{"formula": "cubic NaF(100) on a tetragonal CuGaS2(103) substrate", "xc": "ML-r2SCAN+rVV10 with HSE06 band edges", "valence offset (film less substrate) [eV]": -3.66}